Calculated results with some random noise added

baddeleyite (ZrO$_2$), $\mathrm{La_{Zr}}$-$\mathrm{N_{O}}$ by approximate hybrid DFT (HSE06) -> binding energy E$_b$ (neutral defects, energy cost of separating the pair) 2.29 eV